# ML estimates for known or invented materials

| crystal | theory | remark | ΔE_form [eV atom⁻¹] |
|---|---|---|---|
| amorphous Ge62Zr21Sr13Si4 oxide | ML-r²SCAN+rVV10 | a learned potential made the glass | -2.4 |
| amorphous La56Hf28Zr16 oxide | ML-r²SCAN+rVV10 | a learned potential made the glass | -3.7 |
| Si–La–P–O glass (16.5 at.% Si, 14.8 at.% La, 3.9 at.% P and 64.9 at.% O) | ML-r²SCAN+rVV10 | a learned potential made the glass | -3.3 |
| Nb–Zr–O glass (23 at.% Nb, 6.5 at.% Zr and 70.5 at.% O) | ML-r²SCAN+rVV10 | a learned potential made the glass | -3.0 |
| B–Si–Al–O–N glass (26.7 at.% B, 7.9 at.% Si, 7.1 at.% Al, 41.3 at.% O and 16.9 at.% N) | ML-r²SCAN+rVV10 | a learned potential made the glass | -2.2 |
| amorphous Zn62Ga21In17 oxide | ML-r²SCAN+rVV10 | a learned potential made the glass | -1.7 |
| amorphous Hf53Al28P19 oxide | ML-r²SCAN+rVV10 | a learned potential made the glass | -3.3 |
| Al–Hf–Si–O glass (17 at.% Al, 15.2 at.% Hf, 4 at.% Si and 63.8 at.% O) | ML-r²SCAN+rVV10 | a learned potential made the glass | -3.4 |
| Zr–La–Si–O glass (19.3 at.% Zr, 10.2 at.% La, 5.6 at.% Si and 65 at.% O) | ML-r²SCAN+rVV10 | a learned potential made the glass | -3.6 |
| TaBiSiS glass (atomic ratio Ta:Bi:Si:S = 40:8:12:40) | ML-r²SCAN+rVV10 | a learned potential made the glass | -0.6 |
| SnSbSe glass (atomic ratio Sn:Sb:Se = 7:72:21) | ML-r²SCAN+rVV10 | a learned potential made the glass | 0.0 |
| AlGeSiS glass (atomic ratio Al:Ge:Si:S = 14:35:29:22) | ML-r²SCAN+rVV10 | a learned potential made the glass | -0.2 |
| TaSnTe glass (atomic ratio Ta:Sn:Te = 39:34:27) | ML-r²SCAN+rVV10 | a learned potential made the glass | 0.0 |
| GaInSe glass (atomic ratio Ga:In:Se = 15:11:74) | ML-r²SCAN+rVV10 | a learned potential made the glass | -0.3 |
| Hf–Lu–La–O–N glass (27.1 at.% Hf, 10.9 at.% Lu, 2.4 at.% La, 29.7 at.% O and 29.7 at.% N) | ML-r²SCAN+rVV10 | a learned potential made the glass | -2.7 |
| In–Zn–Ge–O glass (31.4 at.% In, 6.5 at.% Zn, 2.9 at.% Ge and 59.3 at.% O) | ML-r²SCAN+rVV10 | a learned potential made the glass | -1.7 |
| FeSiB glass (atomic ratio Fe:Si:B = 89:5:6) | ML-r²SCAN | a learned potential made the glass | 0.1 |
| B–Ba–Al–O glass (27.7 at.% B, 9.6 at.% Ba, 4.6 at.% Al and 58.1 at.% O) | ML-r²SCAN+rVV10 | a learned potential made the glass | -2.8 |
| Ti–Hf–Al–Si–O glass (15.3 at.% Ti, 8.7 at.% Hf, 8 at.% Al, 2.8 at.% Si and 65.3 at.% O) | ML-r²SCAN+rVV10 | a learned potential made the glass | -3.4 |
| Ta–La–O glass (18.8 at.% Ta, 13.6 at.% La and 67.5 at.% O) | ML-r²SCAN+rVV10 | a learned potential made the glass | -3.4 |
| In–Mg–Al–O glass (30.7 at.% In, 7.5 at.% Mg, 3.3 at.% Al and 58.5 at.% O) | ML-r²SCAN+rVV10 | a learned potential made the glass | -2.1 |
| Si–La–Ba–O–N glass (27.1 at.% Si, 7.2 at.% La, 5.6 at.% Ba, 39.7 at.% O and 20.5 at.% N) | ML-r²SCAN+rVV10 | a learned potential made the glass | -2.5 |
| Hf–Mg–Si–O glass (21.5 at.% Hf, 9.5 at.% Mg, 5.5 at.% Si and 63.5 at.% O) | ML-r²SCAN+rVV10 | a learned potential made the glass | -3.5 |
| amorphous Nb81W15In4 oxide | ML-r²SCAN+rVV10 | a learned potential made the glass | -2.7 |